compound; space group; method; remark; result
CaBAsO5(10-1) slab; No. 15; ML-r2SCAN; -; VBM depth below vacuum 7.02 eV
TiZrAlSiOx glass (Ti:Zr:Al:Si = 66:19:8:7); -; ML-r2SCAN+rVV10; a learned potential made the glass; ΔE_form -3.34 eV/atom